Surrogate-model predictions

According to surrogate r²SCAN, Cl migration by the vacancy mechanism in SiC (P63mc) (4H, on C's site, paired with a vacancy of C, charge +1) has a migration barrier of 4 eV.